Mo2 Ni1 O8 Ra1 (space group R-3, rhombohedral); ML-r2SCAN+U; magnetization 0.14 T
S5 Si2 Sr1 (space group Pnma, orthorhombic), Sᵢ; ML-DFT-HSE06 (remark: further charges may be stable); (+/0) defect level below the bottom of the conduction band 3.1 eV
CsNi6Pd9Se2 (space group P-3); ML-DFT-r2SCAN; largest atomic magnetic moment 1.1 μ_B
La3GdO6 (space group Ia-3); ML-DFT-r2SCAN; average volume per atom 18 Å^3/atom
N1 P1 Sb1 Sr2 (space group P4/mmm, tetragonal); ML-r2SCAN+rVV10; ω_p,max 5.9 eV
As2 Eu1 H4 N1 Na1 S7 (space group P2₁/c, monoclinic); ML-r2SCAN+rVV10 shifted to the HSE06 gap; absorption threshold for vertical transitions at α = 10 μm⁻¹ 2.8 eV
Au2 B1 Mg10 Rh10 (space group P-31m, trigonal); ML-DFT-r2SCAN; net spin moment 0.00 μ_B/atom
ordered LaAl₀.₅Ga₁.₅Pd₃ (space group P3m1, trigonal); ML-DFT-r2SCAN; Im ε_inter at ħω = 3 eV 9
Ag3 Cu1 Sr3 (space group Cmcm, orthorhombic); ML-DFT-r2SCAN; Im ε_inter at ħω = 0.75 eV 51
H₂₆C₃₅N₈O₅ (space group R3m, rhombohedral); ML-DFT-r2SCAN; incompressibility K 18 GPa
Ge2 O5 W1 (space group C2/m, monoclinic); ML-r2SCAN+U; θ_D (from mean phonon frequency) 673 K
PdRhIr2 (space group I-4m2); ML-DFT-r2SCAN; ρ_0λ along the best axis 5.4 ×10⁻¹⁶ Ω m²
Li1 Mg4 Pt1 (space group I4/mmm, tetragonal); ML-DFT-r2SCAN; average volume per atom 18 Å^3/atom
Zn7Co3Ni4Rh8 (space group P4/mmm); ML-DFT-r2SCAN; figure of merit ρ_0λ 13 ×10⁻¹⁶ Ω m²
Ag1 P1 Se4 (space group C2/c, monoclinic); ML-r2SCAN+rVV10 and r2SCAN; electron Fröhlich coupling constant 0.6
Al3 Hf1 Ir4 (space group I4/mmm, tetragonal); ML-DFT-r2SCAN; average volume per atom 14 Å^3/atom
Ga1 Mn2 Os1 (space group F-43m, cubic); ML-DFT-r2SCAN; CIELAB lightness L* 77
orthorhombic SrGd₂O₄(001) on top of tetragonal CuGaS₂(110); ML-r2SCAN+rVV10 with HSE06 band edges (remark: 4f levels left out); band offset CBM(film) − CBM(substrate) 1.2 eV
F12 Ta12 V1 W7 (space group C2/m, monoclinic); ML-DFT-r2SCAN; reflectance at 550 nm 42 %
Ta2Pd2Cu3 (space group C2/m); ML-DFT-r2SCAN; elastic stiffness constant C33 290 GPa
interface between Ca(001) and TaN-terminated Ta₂N(10−11) (ε-Fe2N type); ML-r2SCAN+rVV10 (remark: this method failed a lab check); work of adhesion (lesser of the work of separation and twice the metal surface energy) 1.1 J m⁻²
Bi1 Sr1 Te3 (space group R-3, rhombohedral); ML-DFT-r2SCAN; net spin moment 0.00 μ_B/atom
Hf2 In5 (space group P4/mbm, tetragonal); ML-DFT-r2SCAN; solar absorptance α_s (opaque) 41 %
S9 V2 (space group C2/c, monoclinic); ML-r2SCAN+rVV10; specific heat c_v at 298 K 0.59 J g⁻¹ K⁻¹